Machine-learning estimates, not calculations

1. wurtzite GaN [P63mc], Y on the Ga site beside C substituting for Ga: ML-HSE06 neutral binding energy 0.75 eV